Provenance: each value below was estimated by a machine-learned model emulating the named method, and none was calculated or measured. Some random noise has been added.

The ML-DFT-r2SCAN prediction for the interface segregation energy of the Pd₅In₃/Si(111) heterointerface hosting the phosphorus-on-Si substitution (remark: an idealized interface) is -0.7 eV.
ML-DFT-r2SCAN puts the interface segregation energy for an extra cobalt atom between lattice sites at the interface of Sn (white tin) on SiGe(110) (remark: an idealized interface) at -1.1 eV.
Property: interface segregation energy; system: an interface between HfOs and Si(110) containing a single copper interstitial (remark: an idealized interface); ML-DFT-r2SCAN value: -1.8 eV.
The ML-DFT-r2SCAN number for the interfacial segregation energy (energy at the preferred interface site, taking the semiconductor interior as zero) of the Cr_i defect where PdSi meets Si(110) (remark: an idealized interface) is -1.1 eV.
For the platinum interstitial at an interface site in the ZrH/Si(110) stack (remark: an idealized interface), ML-DFT-r2SCAN gives the segregation energy (dopant energy at the best interface site minus that inside the semiconductor) as -2.7 eV.
In ML-DFT-r2SCAN, the segregation energy per dopant atom associated with substitutional arsenic on the Si site at the junction of Pt₃Si and SiGe(100) (remark: an idealized interface) is about -1.2 eV.
For a system consisting of an interstitial niobium atom in the interfacial region of V₃Ge/Si(100) (remark: an idealized interface), the ML-DFT-r2SCAN bulk-to-interface segregation energy is -2.05 eV.
Note on the N_i defect at the plane of contact between Er₃Si₅ (AlB2 type with ordered vacancies) and Si(110) (remark: an idealized interface): segregation energy (minimum dopant energy over interface sites minus its energy within the semiconductor) with ML-DFT-r2SCAN is -2.50 eV.
Property: segregation energy (energy change on moving the dopant from inside the semiconductor to its most stable interface site); system: a substitutional carbon atom at the interface that Si(111) forms with LaSe (relaxed from COD 1539378) (remark: an idealized interface); ML-DFT-r2SCAN value: about -0.68 eV.
ML-DFT-r2SCAN | a substitutional tellurium atom placed at the Zr₅Si₃-on-Si(111) interface (remark: an idealized interface) | best-site segregation energy (interface minus semiconductor interior) | -1.9 eV
For niobium at an interstitial site sitting between the Os film and the Ge(110) surface (remark: an idealized interface), we find the ML-DFT-r2SCAN best-site segregation energy (interface minus semiconductor interior) to be about -2.99 eV.
ML-DFT-r2SCAN interfacial segregation energy (energy at the preferred interface site, taking the semiconductor interior as zero) for hafnium at an interstitial site at the interface of SiGe₃(001) with an overlayer of a-Y₀.₉Hf₀.₁O₁.₅₅ (remark: an idealized interface; a learned potential made the glass): about -4.49 eV.
ML-DFT-r2SCAN predicts the segregation energy (final minus initial energy as the dopant leaves the semiconductor interior for the best interface site) for an extra manganese atom between lattice sites located at the Ge(110)/Ni₂Ge (Co2Si type) boundary (remark: an idealized interface) to be -3.0 eV.
ML-DFT-r2SCAN | interstitial hafnium at the junction of TaPd₃ and Ge(100) (remark: an idealized interface) | segregation energy (negative when the best interface site is more stable than a site inside the semiconductor) | -2.88 eV
Question: For an interface between Bi (arsenic type) and Ge(111) containing silicon at a site normally held by Ge (remark: an idealized interface), what is the bulk-to-interface transfer energy (dopant energy at the best interface site minus that in the semiconductor) in ML-DFT-r2SCAN? Answer: 0.2 eV.
We consider the ZrGe₂/Ge(100) heterointerface hosting the As_Ge substitutional defect (remark: an idealized interface), for which the ML-DFT-r2SCAN segregation energy per dopant atom is -1.4 eV.
